Estimates, from a fitted model

For each compound: ML-estimated formation enthalpy [eV/atom]; ML-estimated modulus of compression [GPa]; ML-estimated fusion temperature [K]
Fe1 Pt2 Zn1 is -0.42 203 1500
F6 Gd1 Li2 Na1 is -3.6 61 1100
Lu2 Pb3 Ti1 is -0.44 69 1500
selenium tetrafluoride (SeF4) is -1.7 10.8 250
Cu1 Ni2 is -0.01 169 1400
Br1 H7 N4 Sr6 is -1.0 40.8 1200
ErSI is -2.0 25.0 1700
ErAlO3 (Pnma) is -3.8 211 2200